Estimates, from a fitted model

For each compound: ML-estimated band gap [eV]; ML-estimated Debye temperature θ_D [K]
Ag3Li4Se4 | 1.47 226
Zn2MoWO7 | 2.51 399
TmAl0.02Ga0.98ZnO4 | 4.30 449
Sr3B2N4 | 3.49 349
SrMg0.1AlSi0.9H | 0.61 400
LaNbZrO6 | 4.03 433
GdV2Bi0.25In0.75O8 (I41/amd) | 3.04 369
KLa2Ag3Se5 | 1.84 201
Si0.486Ge0.324S2 | 3.19 265
Cs2LiNbSe0.4S3.6 (#2) | 2.78 168
K8AlCrBi2Se10 | 1.30 171
Ba5Ag2W3O15 | 3.26 271
Sr2GdAlSe5 | 2.61 230
LiNdCl4 (#88) | 6.59 244
Li2MgSnS4 | 3.22 316
CsMg0.93Zn0.07Sb | 0.95 180